Estimates, from a fitted model

# ML-estimated H_V [gigapascals]; ML-estimated atomic volume [Å³]; ML-estimated bulk modulus [gigapascals]; ML-estimated heat conductivity [W m⁻¹ K⁻¹]; ML-estimated melting point [K]
CaMg₃Si₄O₁₂, 8.8 10.88 118 3.94 1612
FeCoNiIr, 1.98 12.23 209 61 1630
Zr₀.₃₁Ta₀.₆₉B₂, 24.6 9.18 290 77 3450
Gd₂.₉₈₅Nd₀.₀₁₅Sc₁.₉₉Cr₀.₀₁Ga₃O₁₂, 11.7 12.66 162 3.72 2151
NbCuSi, 9.9 14.14 178 12.4 1891
Pt₄.₈₂Co₁.₁₈, 1.71 14.33 256 45.5 1724
Ti₀.₈₆Nb₀.₁₄Mg, 1.62 19.64 70 18.1 1252
AlCdNiB [Fm-3m], 6.1 12.86 126 41.1 1189